Estimates, from a fitted model

For each compound: ML-estimated bandgap [eV]; ML-estimated linear thermal expansion coefficient [10⁻⁶/K]; ML-estimated average atomic volume [Å³ per atom]; ML-estimated enthalpy of formation [eV/atom]; ML-estimated thermal conductivity [W/(m K)]
orthorhombic La₃DyS₆ (Pnnm) = 2.2 12 24.4 -2.4 1.3
Pb₀.₇₉Ag₀.₂₁Se = 0.39 20 27.2 -0.41 0.61
CrHo₂Bi₄Br₂O₁₁ = 2.0 12 16.18 -2.0 1.2
Bi₇S₅F₁₁ = 2.2 20 17.87 -1.7 1.0
Li₆.₉₇K₀.₀₃Br₃O₂ = 6.1 29 14.49 -1.9 1.9
TmNbO4 = 4.9 9 12.03 -3.5 2.9
AlCu(PSe₃)₂ = 2.1 14 22.8 -0.41 2.1
GdTlO2 = 2.7 12 17.53 -2.5 1.6
CeAgS4 = 1.6 13 22.0 -1.1 1.3
RbEuSiS₄ = 1.8 18 25.7 -1.6 1.3
LiMnCrS4 = 1.0 14 18.23 -1.0 2.1
Sb₆Cd₁₂Si₂Br₁₅ = 2.2 22 30.5 -0.70 0.53
SnH₈O₄I₄ = 2.5 28 18.19 -0.8 1.2
K₀.₀₃Cs₀.₉₇F = 9.8 34 27.1 -2.9 0.76
RbCu₀.₁₉W₁.₈₁O₆ = 2.7 13 14.88 -2.2 1.8
EuS6O8 = 2.5 17 16.94 -1.5 2.5
RbScSe2 = 2.4 17 27.2 -1.8 2.0
In₀.₀₅Ga₀.₉₅V₄Se₈ = 0.17 11 20.0 -0.9 2.0
PdAlO₁₄ = 2.5 21 14.82 -0.45 3.5
orthorhombic RbCeCuS₃ (Cmcm) = 1.7 18 25.3 -1.6 1.4
Rb₁.₂Cs₀.₈Nb₂P₂S₁₁ = 2.1 21 26.1 -0.9 1.0
CsDyO₂ = 4.6 12 18.56 -3.0 2.0
ZrMgSe₃ = 1.7 12 23.7 -1.5 1.7
In7Se10 = 1.7 11 28.3 -0.61 1.4
FeAg₀.₀₄Cu₁.₉₆SiS₄ = 2.1 8 18.21 -0.63 2.4
GdV₀.₈₅Re₀.₁₅O₄ = 2.8 4.6 13.70 -3.1 5.1
Rb4Ag9(BiS3)4 = 1.4 21 25.0 -0.49 0.27
Cd₃PO₄Br = 3.4 13 15.78 -1.7 1.7
Cu1.6Tl0.4BaSnS2Se2 = 1.7 12 25.3 -0.9 0.61
Li₀.₀₆Co₀.₉₄O = 2.9 13 9.61 -1.3 8.0
GaAs₀.₉₇N₀.₀₃ = 1.2 6.2 22.3 -0.39 17
Na₀.₇₅Ag₀.₂₅S₂ = 2.3 26 22.9 -0.57 1.0